Estimates, from a fitted model

# ML-estimated fundamental gap [electron volts]; ML-estimated highest phonon frequency [cm^-1]; ML-estimated volume per atom [Å³]
NaSr$_{2}$Al(CN$_{2}$)$_{4}$ = 4.29 2048 14.0
MgC$_{0.9}$Li$_{0.1}$O$_{3}$ = 6.80 1490 9.4
KSb3(BiO3)4 = 2.94 715 16.3
Cd$_{0.97}$Al$_{0.03}$O = 2.64 363 13.1
Ba$_{2}$Tm$_{4}$H$_{2}$O$_{9}$ = 4.96 1570 13.3
LaCoS$_{3}$ = 0.58 366 19.3
SmBAs$_{2}$ = 0.75 644 18.9
GdIn2BiO6 = 2.94 632 13.7
Rb2NaLuBr6 = 5.61 204 34
KScS$_{2}$O$_{6}$ = 5.55 1082 15.1
CsP$_{4}$Te$_{5.94}$Se$_{0.06}$ = 1.13 366 32
Aea2 Ce4AlSbS9 = 2.08 418 24
Gd$_{2}$GeSe$_{5}$ = 1.38 265 24
P$_{2}$GdO$_{4}$Cl (P4/mmm, no. 123) = 3.99 928 15.5
C$_{0.9}$B$_{0.1}$ = 3.69 1569 6.6
Mg$_{7}$V$_{6}$H$_{4}$O$_{24}$ = 3.43 1825 11.1
Rb$_{4}$Hf$_{3}$Se$_{14}$ = 1.92 270 30
Na3As0.75Sb0.25S4 = 2.94 431 23
NaRb2FeCl6 = 2.20 297 26
Sb$_{2}$Se$_{1.92}$S$_{1.08}$ = 1.28 272 26
Ge$_{2}$Te$_{3}$ = 1.02 278 31
Li6PS5F = 3.86 651 16.6
GaSb$_{4}$Se$_{8}$ = 1.08 252 27
InK(SeO$_{4}$)$_{2}$ = 4.20 952 15.2
Cs$_{3}$In$_{2}$Br$_{9}$ = 3.54 218 36
P63mc Zn0.93Fe0.07S = 3.32 341 19.7
S$_{0.3}$Se$_{0.7}$ = 2.08 343 27
Ca$_{3}$Ag$_{2}$(SnS$_{4}$)$_{2}$ = 2.27 333 23
BaCu$_{2}$SnTe$_{4}$ = 0.85 199 31
MoBr$_{6}$ = 1.51 330 31
Cu$_{2}$ZnSn$_{0.52}$Si$_{0.48}$S$_{4}$ = 1.99 499 19.1
La0.39Y0.61H3 = 2.28 1579 10.3